MgPd8As2 [Cm] by ML-r2SCAN => cohesion energy 4.07 eV/atom
Mn3Mo3Ti2O16 [P1] by ML-r2SCAN+U => E(VB) − E(VB−1) in the spin channel of the valence-band maximum 0.090 eV
Ca2InSbN [P4/mmm] by ML-r2SCAN => Poisson's ratio 0.214
Th2Pd2Au [P4/mbm] by ML-r2SCAN => energy width ΔE of the hyperbolic window 0.000 eV
Zr5H6S3O4 [Imm2] by ML-r2SCAN + SOC => spin splitting of the valence band 1.34 meV
amorphous Hf0.73Al0.2Sc0.07O1.243N0.414 by ML-r2SCAN with HSE06's shift (remark: a learned potential made the glass; this method failed a lab check) => refractive index (633 nm) 2.213
Li2SiH6 [P42/mnm] by ML-r2SCAN shifted to the HSE06 gap => ideal solar cell efficiency η (thickness L = 0.5 μm, direct absorption) 0.0 %
cubic CdSe (100) on CaHBr (001) by ML-r2SCAN+rVV10 => interfacial dipole energy 0.32 eV
AlBS3 [P2/m] by ML-r2SCAN => elastic stiffness C11 146 GPa
LuCo2Tl [Pmma] by ML-PBEsol => FM stabilisation energy against the most favourable competing order 2 meV per magnetic atom
Ba4Lu2Se3S4 [Pm] by ML-r2SCAN+rVV10 => energy difference between the first and second conduction bands 0.21 eV
Y2Pt4In3Sn [P-4m2] by ML-r2SCAN => electronic density of states at the Fermi level N(E_F) 0.363 per eV per atom
Zr4Hf2Al3N3 [C2/c] by ML-r2SCAN => total density of states (TDOS) at E_F 0.325 per eV per atom
Ti3Co2Sn7 [Cmmm] by ML-r2SCAN => real part of the dielectric function at 633 nm 4.7
ZnIn2SiN4 [P-42m], for T = 300 K by ML-r2SCAN => median mean free path Λ of thermal energy carriers 236 nm
Hf3InOs2 [P4/mmm] by ML-r2SCAN => ħω_p,min 2.46 eV